A fitted model's guesses for real and hypothetical materials (not simulated directly):

Within an ML model of the study of adsorption in HSE06+D4 (starting from r2SCAN's structures), the (0001) face of Pd<sub>3</sub>Hf [P6<sub>3</sub>/mmc] is found to have an energy of adsorption of OH from the D4-corrected HSE06 hybrid functional of -1.28 eV.
InAs0.125P0.875/Zn0.5Cd0.5Te on GaSb(001) was studied in ML-HSE06 + SOC (remark: this method failed a lab check), where its conduction-band offset (Zn<sub>0.5</sub>Cd<sub>0.5</sub>Te minus InAs<sub>0.125</sub>P<sub>0.875</sub>) equals 0.88 eV.